Properties predicted by machine learning for possibly hypothetical materials (not calculations):

Within ML-r2SCAN, a (51-2) slab of Co4Zn5Al3Nb2Ta6 (Cm, No. 8) is found to have a surface energy per unit area of 2.43 J m⁻². Within ML-r2SCAN with HSE06's shift, a-Si0.59Sc0.41Ox (remark: a learned potential made the glass; this method failed a lab check) is found to have a predicted Tauc gap of 6.06 eV.